Output of a DFT surrogate for known or invented materials (not simulated directly).

Calculations on CuCd2InSe4 in I-42m with ML-r2SCAN+rVV10 yield a lattice contribution to the thermal conductivity at 300 K (directional average, single isotope per element, r2SCAN + BTE) of 4.5 W/m-K.

With ML-r2SCAN+rVV10, we obtain for CsGaTeS in I2_12_12_1 a lattice contribution to the thermal conductivity at 300 K (directional average, single isotope per element, r2SCAN + BTE) of 0.84 W/m-K.